* ZrMn2Sn2Se8 (space group P4/nmm): ML-r2SCAN+rVV10 bulk modulus 43.4 GPa
* Br4KPbTl (space group Pmmm, orthorhombic): ML-r2SCAN+rVV10 hole mass 0.70 m_e
* (1 0 -1) Br3F13Mg2 surface (space group P-1, triclinic): ML-r²SCAN ionization energy 8.37 eV
* Ca3Mg11 (space group Immm, orthorhombic), Mg and Ca on each other's sites, charge: 0: ML-r²SCAN energy to exchange two nearby atoms 0.67 eV
* Ta2Si (101) (CuAl2 type) covered by Ti (0001): ML-r2SCAN+rVV10 (remark: this method failed a lab check) work of separation 4.70 J/m²
* amorphous Si47Sc31Al22 oxide: ML-HSE (remark: a learned potential made the glass) predicted gap with tail states 5.57 eV
* (1 0 0) Ba2ScTe5Y surface (space group P-1, triclinic): ML-r2SCAN+rVV10 surface energy 0.55 J/m²
* LaTiO2N (lanthanum titanium oxynitride) (space group P1, triclinic), Cl dopant on an O site (Cl(O)): ML-HSE (remark: further charges may be stable) transition level above valence band (+1/0) 2.47 eV
* C28Cs4Lu3Te3 (space group C2/c, monoclinic): ML-r²SCAN phonon-limited resistivity at 300 K 15.0 μΩ cm
* Si58Ge26S16 glass: ML-r²SCAN (remark: a learned potential made the glass) static dielectric constant 14.7
* Sb (0001) contact to BiOBr monolayer: ML-r2SCAN+rVV10 with HSE06 band edges (remark: this method failed a lab check) electron barrier -0.19 eV
* Al3Ru2W8Zr2 (space group P2/m, monoclinic): ML-r²SCAN plasma frequency 3.25 eV